Values estimated by a neural network for materials that may not exist.

| Formula | Space group | Case | Functional | Remark | Result |
|---|---|---|---|---|---|
| Tb4Ti3O12 (terbium titanium oxide) | P-1 | (010) surface | ML-r2SCAN meta-GGA | 4f levels left out | valence band maximum below the vacuum level 6.26 eV |
| (001) Cd4Al6Mo6GaGeC9 surface | Cm | - | an ML model of the study of adsorption in HSE06 (starting from r²SCAN's structures) | - | energy of hydrogen adsorption with the Heyd–Scuseria–Ernzerhof (HSE06) functional -0.18 eV |